Values estimated by a neural network for known or invented materials (not calculations).

Al0.875Ga0.125As0.1875P0.6875Sb0.125/AlAs0.375P0.625 on AlAs0.4375P0.5625(001) / ML-HSE06 with spin–orbit coupling (remark: this method failed a lab check) / electron barrier from the first layer into the second -0.04 eV
tetragonal double perovskite strontium zinc tungstate(121) surface / ML-r2SCAN meta-GGA / ionization energy 6.11 eV
MgZn2N2 in P-3m1, Mg vacancy / ML-HSE06 hybrid DFT (remark: further charges may be stable) / transition level above valence band (0/-1) 0.00 eV
Al1 Cr1 Hf2 O12 V2(001) surface in Cmm2, from the bulk band edges / ML-HSE06 hybrid DFT / ionization energy 7.46 eV
GeSeO in P21/c / ML-HSE06 hybrid DFT / electronic permittivity 4.42
C11H11F5O3Bi in P-1 / ML-r2SCAN+rVV10 / mean electron effective mass 5.1 m_e
Pd13Ti2 intermetallic in P-1, (010) face / ML-r2SCAN meta-GGA / work function 4.74 eV
Ag1 Cs1 Nb2 O18 Si6 in P2_1/m / ML-HSE06 hybrid DFT / estimated band gap 4.47 eV
amorphous Sr66Si18Al11P5 oxide / ML-r2SCAN+rVV10 (remark: a learned potential made the glass) / Young's modulus 62 GPa
Sr4Zn9Co2Cu15 in F222 / ML-r2SCAN meta-GGA / shear modulus 34.4 GPa
B5 Fr1 O8(011) surface in P2_1/c, from the bulk band edges / ML-HSE06 hybrid DFT / ionization energy 8.55 eV
PtAl intermetallic in P-6m2, (11-23) face / ML-r2SCAN meta-GGA / surface energy 1.67 J/m2
interface between MgIn and O-terminated diamond(111) / ML-r2SCAN meta-GGA / interface energy -5.15 J/m²
Al1 Cu1 P2 S6 in R3 / ML-HSE06 hybrid DFT / estimated band gap 3.19 eV
interface between Ni2Ge and BeTe(110) / ML-r2SCAN meta-GGA / interface energy 1.29 J/m²
ytterbium manganese platinum antimonide YbMn3PtSb12 in R-3 / ML-r2SCAN meta-GGA / shear modulus 39.9 GPa
K2NiZn6 in I-4 / ML-r2SCAN meta-GGA / estimated band gap 0.00 eV
ordered PdIn0.5Al0.5(101) surface in P4/mmm / ML-r2SCAN meta-GGA / work function 4.49 eV
EuCd11 intermetallic in I4_1/amd, (100) face / ML-r2SCAN meta-GGA / surface energy 0.72 J/m2
tin in copper at 800 K / ML-r2SCAN meta-GGA / free energy of segregation to grain boundaries -0.60 eV
C15H11NO2 in P2_1, Be in an interstitial position / an ML model of the study of a defect (r2SCAN, against HSE06's band edges) (remark: further charges may be stable) / defect's formation energy in mid-gap, under the growth that favours it 3.16 eV
magnesium nickel oxide Mg4NiO5 in C2/c, missing O atom / ML-HSE06 hybrid DFT (remark: further charges may be stable) / transition level above valence band (0/-1) 4.95 eV
K(110)–ReO3(110) interface / ML-r2SCAN+rVV10 (remark: this method failed a lab check) / work of separation 1.78 J/m²
In0.1875Al0.6875Ga0.125N/In0.25Al0.75N on GaN(10−10) / ML-HSE06 with spin–orbit coupling (remark: this method failed a lab check) / hole barrier from the first layer into the second -0.09 eV
ZrIr3(100) with a Lu2WO6(100) overlayer / ML-r2SCAN+rVV10 (remark: this method failed a lab check) / work of separation 2.21 J/m²
Mn(TeO3)(O2) in P212121 / ML-r2SCAN+U+rVV10 / formation energy -1.32 eV/atom
PdCu on ZnS(001) / ML-r2SCAN with HSE06 band edges (remark: this method failed a lab check) / electron barrier 1.61 eV
gallium tantalate in P2/c, H in an interstitial position / ML-DD-RSH-CAM (remark: further charges may be stable) / transition level above valence band (+1/0) 5.62 eV
lanthanum lutetium selenide LaLuSe2 in R-3m / ML-r2SCAN meta-GGA / estimated band gap 0.00 eV
interface between Yb3Ge5 and H-terminated diamond(111) / ML-r2SCAN meta-GGA / interface energy 0.16 J/m²
Al28.1Lu9.5Si2O60.4 glass / ML-r2SCAN+rVV10 (remark: a learned potential made the glass) / Young's modulus 133 GPa
nickel platinum germanide Ni5Pt2Ge in I4/mmm / ML-r2SCAN meta-GGA / estimated band gap 0.00 eV